Within ML-HSE06 with spin–orbit coupling, AlAs0.5625Sb0.4375/Cd0.3125Mg0.6875Se on InAs(001) (remark: this method failed a lab check) is found to have a valence band offset Ev(AlAs₀.₅₆₂₅Sb₀.₄₃₇₅) − Ev(Cd₀.₃₁₂₅Mg₀.₆₈₇₅Se) of 1.54 eV. Within ML-HSE06 with spin–orbit coupling, InAs0.75P0.25/AlSb on InAs(001) (remark: this method failed a lab check) is found to have a valence band offset Ev(InAs₀.₇₅P₀.₂₅) − Ev(AlSb) of -0.30 eV.